At the ML-r2SCAN+rVV10 level, BiAg<sub>4</sub>Ba<sub>2</sub>Se<sub>3</sub> (I4mm) shows an elastic tensor component C<sub>44</sub> of 18.7 GPa. According to ML-r²SCAN, AlTiSi (Cmcm) has an elastic tensor component C<sub>44</sub> of 96.6 GPa. At the ML-r²SCAN level, SbY3Pt2 (Pmc21) shows an elastic tensor component C<sub>44</sub> of 32.5 GPa. According to ML-r²SCAN, La9Al3Zn5Si4 (P3m1) has an elastic tensor component C<sub>44</sub> of 37.1 GPa. According to ML-r2SCAN+U, MnZnNi<sub>14</sub>O<sub>16</sub> (Pna2<sub>1</sub>) has an elastic tensor component C<sub>44</sub> of 95.1 GPa. According to ML-r2SCAN+rVV10, Ga<sub>2</sub>Sr<sub>3</sub>As<sub>4</sub> (C2/c) has an elastic tensor component C<sub>44</sub> of 29.6 GPa. According to ML-r²SCAN, BaSc2Al3 (Cmcm) has an elastic tensor component C<sub>44</sub> of 42.2 GPa. According to ML-r²SCAN, Ni<sub>4</sub>PdMgSb (P2) has an elastic tensor component C<sub>44</sub> of 59.8 GPa. According to ML-r²SCAN, HfCu2 (P6/mmm) has an elastic tensor component C<sub>44</sub> of 50.2 GPa. According to ML-r2SCAN+U, V2P5O16 (P2/c) has an elastic tensor component C<sub>44</sub> of 41.9 GPa. At the ML-r²SCAN level, YTi2Al (Cmcm) shows an elastic tensor component C<sub>44</sub> of 50.2 GPa. According to ML-r2SCAN+U, Co<sub>2</sub>VS<sub>7</sub>P (Cm) has an elastic tensor component C<sub>44</sub> of 36.4 GPa. According to ML-r²SCAN, PdCa<sub>2</sub>Ba (Cmcm) has an elastic tensor component C<sub>44</sub> of 9.1 GPa. According to ML-r²SCAN, La3RhGe3 (Fm-3m) has an elastic tensor component C<sub>44</sub> of 26.7 GPa. According to ML-r²SCAN, Mo<sub>4</sub>Fe<sub>3</sub>Ti<sub>4</sub> (C2/m) has an elastic tensor component C<sub>44</sub> of 70.4 GPa. At the ML-r²SCAN level, InY<sub>3</sub>C<sub>2</sub> (P6<sub>3</sub>/mmc) shows an elastic tensor component C<sub>44</sub> of 36.4 GPa. At the ML-r²SCAN level, iridium tetrafluoride (P2<sub>1</sub>2<sub>1</sub>2<sub>1</sub>) shows an elastic tensor component C<sub>44</sub> of 27.9 GPa. According to ML-r²SCAN, As<sub>6</sub>PtTa (Pm-3) has an elastic tensor component C<sub>44</sub> of 61.9 GPa. According to ML-r²SCAN, SnNb<sub>2</sub>Sr<sub>2</sub>BaO<sub>9</sub> (C222<sub>1</sub>) has an elastic tensor component C<sub>44</sub> of 53.1 GPa. According to ML-r²SCAN, TiMn3Ir2Sn2 (P-4m2) has an elastic tensor component C<sub>44</sub> of 85.2 GPa. At the ML-r²SCAN level, Ga<sub>2</sub>NbCo<sub>3</sub> (Cmmm) shows an elastic tensor component C<sub>44</sub> of 115.8 GPa. At the ML-r²SCAN level, AuPtNaO<sub>4</sub> (Imma) shows an elastic tensor component C<sub>44</sub> of 33.2 GPa. According to ML-r²SCAN, Mo<sub>5</sub>Nb (Cmmm) has an elastic tensor component C<sub>44</sub> of 100.1 GPa. At the ML-r²SCAN level, GaNi<sub>7</sub> (I4/mmm) shows an elastic tensor component C<sub>44</sub> of 135.9 GPa. At the ML-r²SCAN level, Y<sub>4</sub>Cr<sub>2</sub>B<sub>11</sub>Ru<sub>4</sub> (C2) shows an elastic tensor component C<sub>44</sub> of 123.9 GPa. According to ML-r²SCAN, Ni<sub>3</sub>PtY (I4mm) has an elastic tensor component C<sub>44</sub> of 64.7 GPa. At the ML-r²SCAN level, V₂TcSe₄ (C2/m) shows an elastic tensor component C<sub>44</sub> of 59.9 GPa. At the ML-r²SCAN level, CoAgCu<sub>2</sub> (Fm-3m) shows an elastic tensor component C<sub>44</sub> of 79.0 GPa. At the ML-r²SCAN level, YRuRhP2 (Pccm) shows an elastic tensor component C<sub>44</sub> of 86.2 GPa. At the ML-r²SCAN level, SrAg2Ni2 (I4/mmm) shows an elastic tensor component C<sub>44</sub> of 34.1 GPa. At the ML-r²SCAN level, CaPt3Al4 (P4/mmm) shows an elastic tensor component C<sub>44</sub> of 40.9 GPa. At the ML-r2SCAN+U+rVV10 level, manganese tetrafluoride (P2<sub>1</sub>/c) shows an elastic tensor component C<sub>44</sub> of 22.4 GPa.